# Output of a DFT surrogate (not simulated directly)

We ran ML-r2SCAN+rVV10 on Mn1 S2 Se4 V2 (space group R3m) and found that its zero-point energy is 38.2 meV atom⁻¹.
We ran ML-r2SCAN meta-GGA on Al2 Ni9 V1 (space group P4/mmm) and found that its zero-point energy is 42.3 meV atom⁻¹.
We ran ML-r2SCAN meta-GGA on Ag1 In1 S1 Se1 (space group Cc) and found that its zero-point energy is 27.3 meV atom⁻¹.
We ran ML-r2SCAN meta-GGA on Bi1 O4 P1 (space group I41/a) and found that its zero-point energy is 82 meV atom⁻¹.
We ran ML-r2SCAN+rVV10 on As3 Ga1 Sn1 Zn1 (space group Imm2) and found that its zero-point energy is 30.7 meV atom⁻¹.
When Mn1 Te2 Ti1 (space group P4/mmm) is calculated with ML-r2SCAN+rVV10, the zero-point energy is 23.3 meV atom⁻¹.
We ran ML-r2SCAN meta-GGA on Fe1 Ge4 Mn4 Sr3 (space group P4/mmm) and found that its zero-point energy is 27.4 meV atom⁻¹.
When Ag1 Ba1 Te3 Y1 (space group Cmcm) is calculated with ML-r2SCAN+rVV10, the zero-point energy is 17.8 meV atom⁻¹.
We ran ML-r2SCAN meta-GGA on KC3O5B4H (space group P-1) and found that its zero-point energy is 145 meV atom⁻¹.
When Cr1 O7 Sb1 Y2 (space group Imma) is calculated with ML-r2SCAN+U, the zero-point energy is 69.1 meV atom⁻¹.
We ran ML-r2SCAN+rVV10 on As4 In1 K4 Te3 (space group P21) and found that its zero-point energy is 20.8 meV atom⁻¹.
We ran ML-r2SCAN+rVV10 on Ca3 Cl8 Na2 (space group R-3m) and found that its zero-point energy is 29.1 meV atom⁻¹.